Estimates from a network trained on simulations for possibly hypothetical materials:

CdSTe (Te content 87.5%)/CdMgTe (Cd content 75%) heterojunction grown on CdTe(110) by ML-HSE06+SOC (remark: this method failed a lab check) => Ec(Cd0.75Mg0.25Te) - Ec(CdS0.125Te0.875) 0.43 eV